Q: What does ML-DFT (r2SCAN) give for AgGdS₂ (R-3m, rhombohedral)?
A: The DOS-weighted average phonon frequency ωav is 152 1/cm.

Q: What does ML-DFT (r2SCAN) give for BAsO₄ (C222₁, orthorhombic)?
A: The frequency of the highest polar LO mode is 1177 1/cm.

Q: What does ML-DFT (r2SCAN) give for Pt₃Cu₂Pd (P-3m1, trigonal)?
A: The ε″ (interband, 1.5 eV) is 24.9.

Q: What does ML-r2SCAN+rVV10 give for P-31m Ta2N(10-10) on R-3m NaHoS2(0001)?
A: The shortest nearest-neighbour distance across the interface is 2.32 Å.

Task: estimate the ML-r2SCAN+rVV10 result for I41/amd Sn(100) on Fm-3m NdSb(100).
Answer: contact potential difference 0.08 eV

Task: estimate the ML-r2SCAN+rVV10 result for C₁₅H₁₃BrO₄ (P-1, triclinic).
Answer: E(VB) − E(VB−1) 0.027 eV

Task: estimate the ML-r2SCAN+rVV10 result for CsAgS (Cmcm).
Answer: CB1–CB2 separation 0.29 eV

Task: estimate the ML-DFT (r2SCAN) result for NdCoSb2 (P4/nmm).
Answer: real dielectric function ε1(633 nm) 0.8

Task: estimate the ML-r2SCAN+U result for YSc₄Fe₂BiO₁₂ (Pmma, orthorhombic).
Answer: net spin moment 0.000 Bohr magnetons per atom

Task: estimate the ML-DFT (r2SCAN) result for MgZn₂Al₃ (Immm, orthorhombic).
Answer: C_abs/V of a small sphere in water (400–700 nm) 5.97 μm²/μm³

Q: What does ML-DFT (r2SCAN) give for CaGaLaO₄ (I-4, tetragonal)?
A: The effective mass of holes in the a–b plane is 4.8 m₀.

Q: What does ML-DFT (r2SCAN) give for Ca₁₁(CN₂)₂N₆ (P4₂/mnm, tetragonal)?
A: The valence-band density-of-states effective mass is 5.0 m₀.